These calculated values have been blurred a little, so none is exact

{"formula": "4H-SiC", "case": "B substituting for Si next to Mg substituting for Si", "xc": "approximate HSE06", "remark": "B_Si–Mg_Si can rearrange into a lower defect", "E_C − ε(0/-1) [eV]": 2.5}
{"formula": "monoclinic HfO2", "sg": "P21/c", "case": "aluminum replacing a hafnium atom paired with a Sn_Hf substitution", "xc": "approximate HSE06", "remark": "the host may rearrange around Al_Hf–Sn_Hf(+1)", "transition level below conduction band (+1/0) [eV]": 5.97}
{"formula": "corundum (Al2O3)", "case": "C occupying one O site with an extra Cu atom between lattice sites as its nearest neighbour", "xc": "approximate HSE06", "remark": "a level of C_O–Cu_i may be missing", "binding energy (positive if they attract) (Fermi level at mid-gap) [eV]": 1.97}